| Compound | Method | Remark | Predicted Tauc gap [eV] |
|---|---|---|---|
| amorphous La73Al27 oxide | ML-r²SCAN with HSE06's shift | a learned potential made the glass; this method failed a lab check | 5.2 |
| Ta18.8Sc13.6O67.5 glass | ML-r²SCAN with HSE06's shift | a learned potential made the glass; this method failed a lab check | 4.8 |
| germanium-antimony-tellurium glass (16 at.% Ge, 18 at.% Sb and 66 at.% Te) | ML-r²SCAN with HSE06's shift | a learned potential made the glass; this method failed a lab check | 0.5 |
| Te26.5K13.7O59.8 glass | ML-r²SCAN with HSE06's shift | a learned potential made the glass; this method failed a lab check | 3.6 |
| amorphous Te69Se31 oxynitride with 21% N | ML-r²SCAN with HSE06's shift | a learned potential made the glass; this method failed a lab check | 3.2 |
| Si27.6Y3.8Al3.1O65.5 glass | ML-r²SCAN with HSE06's shift | a learned potential made the glass; this method failed a lab check | 6.7 |
| amorphous 47.1Sc2O3-27.9GeO2-25BaO (mol%) | ML-r²SCAN with HSE06's shift | a learned potential made the glass; this method failed a lab check | 5.3 |
| indium-phosphorus-tellurium glass (15 at.% In, 13 at.% P and 72 at.% Te) | ML-r²SCAN with HSE06's shift | a learned potential made the glass; this method failed a lab check | 0.7 |
| gallium-magnesium-tellurium glass (52 at.% Ga, 8 at.% Mg and 40 at.% Te) | ML-r²SCAN with HSE06's shift | a learned potential made the glass; this method failed a lab check | 0.9 |
| amorphous Sb83W10Sn7 oxide | ML-r²SCAN with HSE06's shift | a learned potential made the glass; this method failed a lab check | 3.3 |
| germanium-antimony-selenium glass (42 at.% Ge, 12 at.% Sb and 46 at.% Se) | ML-r²SCAN with HSE06's shift | a learned potential made the glass; this method failed a lab check | 0.7 |
| Si33.7Sr6.4O32.4N27.6 glass | ML-r²SCAN with HSE06's shift | a learned potential made the glass; this method failed a lab check | 5.1 |
| niobium-germanium-antimony glass (49 at.% Nb, 33 at.% Ge and 18 at.% Sb) | ML-r²SCAN with HSE06's shift | a learned potential made the glass; this method failed a lab check | 2.2 |
| Si36.1Y1.5O38N24.3 glass | ML-r²SCAN with HSE06's shift | a learned potential made the glass; this method failed a lab check | 5.1 |
| Al22.1Hf9.9B6.1O62 glass | ML-r²SCAN with HSE06's shift | a learned potential made the glass; this method failed a lab check | 6.0 |
| amorphous Y45Zr37Ir18 oxide | ML-r²SCAN with HSE06's shift | a learned potential made the glass; this method failed a lab check | 4.0 |